Estimates, from a fitted model

For each compound: ML-estimated band gap [electron volts]; ML-estimated average atomic volume [Å³]
K$_{1.001}$Sr$_{0.998}$La$_{0.001}$AsO$_{4}$ is 5.4 15.44
HgAsSe$_{3}$ is 1.6 25.9
Ba$_{2}$CuO$_{2}$Cl$_{2}$ is 2.1 20.1
Cs₂Sb₃PdI₁₅Cl₂₄ is 1.4 35.1
Al$_{0.1}$In$_{0.9}$As is 0.62 27.3
Cs$_{4}$CdSb$_{2}$F$_{12}$ is 5.1 20.3
La$_{4}$Si(TeO)$_{4}$ is 1.4 23.7
ScBr$_{3}$ is 4.0 30.5